Estimates, from a fitted model

Columns: ML-estimated atomic volume [Å³]; ML-estimated formation enthalpy [eV/atom]
Bi5BaFeO10 is 15.9, -1.55
CeSiCr2 is 18.1, -0.39
Ga4CdLuDy2 is 21, -0.65
Yb5Se6 is 26, -2.16
As2HNF4 is 14.7, -1.52
I4mm Pd3NiPr is 16.7, -0.56
Ho3Lu2Ag3S7O26 is 13.1, -2.22
ErAgNi2 is 15.9, -0.33
AlH8I3S4 is 21, -0.41
LiAlS2 is 19.7, -1.50
FeZn2PO6 is 11.1, -2.08
Ca2H3NO6 is 10.6, -1.69
KCs2IrO6 is 18.6, -1.19
Mn25Sm2I12 is 23, -0.45
SnAg2H10Se8 is 17.6, -0.15
AgErO2 is 15.9, -2.52
HfTeO is 20, -2.34
Hf4La3Te13 is 31, -1.23
Hf0.02Zr1.98Zn is 20, -0.23
Ir3Ni7Hf2 is 13.2, -0.44
CsBP3HO10 is 13.7, -2.41
SrCr2S4 is 19.7, -1.33
Cd2Er is 24, -0.37
NdAgSe2O8 is 14.2, -1.48